Estimated by a model fitted to DFT

[ML-predicted r2SCAN+rVV10] hexagonal YSi2(11-20) on top of cubic Ir2P(111): work per unit area to separate the interface into two free surfaces = 3.41 J m⁻²
[ML-predicted r2SCAN+rVV10] Pd(001) on B-ended AlB2(0001) (aluminium diboride structure) (remark: this method has passed no lab check, and failed one on pairs that react): reversible work per unit area to separate the interface into two free surfaces = 3.69 J m⁻²